A fitted model's guesses for known or invented materials (not first-principles results):

Compound & Space group & Theory & Remark & Result \\
\hline
Mg₃W₂Au & P4/mmm & ML-r²SCAN & - & shear modulus 54 GPa \\
Re(0001) on In2O3(0001) (corundum structure) & - & ML-r²SCAN+rVV10 & this method failed a lab check & work of separation 1.54 J/m² \\
Cd(0001) on a spinel-type ZnAl₂O₄(001) substrate & - & ML-r²SCAN+rVV10 & this method failed a lab check & work of separation 0.53 J/m² \\
Ru(101̄1)/α-In₂Se₃ monolayer (octahedral In down) & - & ML-r²SCAN+rVV10 with HSE06 band edges & this method failed a lab check & electron barrier -0.09 eV \\